Estimated by a model fitted to DFT

Fd-3m ZrMo2(110) on Fm-3m CoSi2(110) | estimated r2SCAN+rVV10 | work of separation W_sep 5.03 J/m2
LiPb (01-12) [R-3m]/V8N (100) [P4_2/mnm] junction | estimated r2SCAN+rVV10 | work of separation W_sep 2.45 J/m2
RuSb2 (010) [Pnnm]/ZnTe (110) [F-43m] junction | estimated r2SCAN+rVV10 | work of separation W_sep 0.97 J/m2
Ru7B3 (0001) [P6_3mc]/Mg2Si (111) [Fm-3m] junction | estimated r2SCAN+rVV10 (remark: this method failed a lab check: work of separation) | work of separation W_sep 3.22 J/m2
ThSiO4 (100) [I4_1/amd]/TbAsO4 (100) [I4_1/amd] junction | estimated r2SCAN+rVV10 | work of separation W_sep 1.88 J/m2
Pd3B (110) [Pnma]/Os (10-11) [P6_3/mmc] junction | estimated r2SCAN+rVV10 | work of separation W_sep 4.64 J/m2
Pm-3m YPd3(100) on Fm-3m Co2MnSi(111) | estimated r2SCAN+rVV10 | work of separation W_sep 3.73 J/m2
YPd3 (110) [Pm-3m]/ZrN (100) [Fm-3m] junction | estimated r2SCAN+rVV10 | work of separation W_sep 2.6 J/m2
MgGeO3 (110) [C2/c]/CoAsS (010) [Pca2_1] junction | estimated r2SCAN+rVV10 | work of separation W_sep 0.42 J/m2
R-3m Bi3Se4(0001) on P63/mmc Hf2S(0001) | estimated r2SCAN+rVV10 | work of separation W_sep 3.48 J/m2
TaAs2 (10-1) [C2/m]/InGaO3 (0001) [P6_3/mmc] junction | estimated r2SCAN+rVV10 (remark: this method failed a lab check: work of separation) | work of separation W_sep 1.25 J/m2
MoS2 (0001) [R3m]/KZnF3 (100) [Pm-3m] junction | estimated r2SCAN+rVV10 | work of separation W_sep 0.45 J/m2
TiW (110) [Fd-3m] [bcc (110)]/TiSi (210) [Pnma] junction | estimated r2SCAN+rVV10 | work of separation W_sep 3.8 J/m2
P63/mmc Lu(10-11) on F-43m GaSb(110) | estimated r2SCAN+rVV10 (remark: this method failed a lab check: work of separation) | work of separation W_sep 2.29 J/m2
P21/m ZrTe3(001) on Pnma SrHfO3(001) | estimated r2SCAN+rVV10 (remark: this method failed a lab check: work of separation) | work of separation W_sep 0.45 J/m2
LaP (100) [Fm-3m]/Ag3PO4 (100) [P-43n] junction | estimated r2SCAN+rVV10 | work of separation W_sep 1.85 J/m2